| formula | symmetry | theory | result |
|---|---|---|---|
| titanium manganese gallium sulfide TiMn$_{2}$Ga$_{4}$S$_{10}$ | P312 | ML-HSE06, on the structure from r2SCAN+rVV10 | electronic permittivity in HSE06 6.51 |
| MgS$_{2}$O$_{7}$ | P$\bar{1}$ | ML-HSE06 | electronic permittivity 2.18 |